Estimates for ideal, clean interfaces

Imm2 Cu2GeTe3(010) on Fm-3m Fe3Al(100) by ML-predicted r2SCAN+rVV10 → work of separation 2 J/m^2
NiAl(110) on WO2(100) (tugarinovite structure) by ML-predicted r2SCAN+rVV10 (remark: this method has passed no lab check, and failed one on pairs that react) → work of separation 1.7 J/m^2
P-6m2 molybdenum monocarbide (10-10)/Pmn21 Te2SO7(010) interface by ML-predicted r2SCAN+rVV10 (remark: this method failed a lab check: work of separation) → work of separation 0.4 J/m^2
R-3m RbSmS2(0001)/P-3m1 SrMg2Bi2(0001) interface by ML-predicted r2SCAN+rVV10 → work of separation 0.2 J/m^2
Pt3Sn(111)/niobium monoboride (010) interface by ML-predicted r2SCAN+rVV10 (remark: this method has passed no lab check, and failed one on pairs that react) → work of separation 4.2 J/m^2
C2/m NbSb2(001) on P-3m1 ZrSe2(0001) by ML-predicted r2SCAN+rVV10 (remark: this method failed a lab check: work of separation) → work of separation 1.2 J/m^2
C2/m tantalum diarsenide (10-1)/P63/mmc titanium(0001) interface by ML-predicted r2SCAN+rVV10 → work of separation 3.9 J/m^2
Pm-3m potassium zinc fluoride (110)/Fm-3m barium oxide (100) interface by ML-predicted r2SCAN+rVV10 → work of separation 0.4 J/m^2
I4/mmm hafnium dihydride (112)/P-6m2 niobium nitride (10-11) interface by ML-predicted r2SCAN+rVV10 → work of separation 3.2 J/m^2
Im-3m Nb(110) on Fd-3m Ca2Ta2O7(100) by ML-predicted r2SCAN+rVV10 (remark: this method failed a lab check: work of separation) → work of separation 1.4 J/m^2
Cmce Ga(111) on Fddd TiGe2(111) by ML-predicted r2SCAN+rVV10 → work of separation 1.6 J/m^2
I4/mmm titanium hydride (101)/R-3c iridium trifluoride (01-12) interface by ML-predicted r2SCAN+rVV10 (remark: this method failed a lab check: work of separation) → work of separation 2.3 J/m^2